Estimates from a network trained on simulations for possibly hypothetical materials:

When amorphous Ge42P8Te38Se12 is calculated with ML-r2SCAN+rVV10 (remark: a learned potential made the glass), the ΔE_form is 0.04 eV/atom.